fcc Co (100)/CoAsS (010) / ML-r2SCAN+rVV10 (remark: this method failed a lab check) / work of separation: 2.26 J/m²
FePt (001)/hexagonal GaN (10-10) / ML-r2SCAN+rVV10 (remark: this method failed a lab check) / work of separation: 2.85 J/m²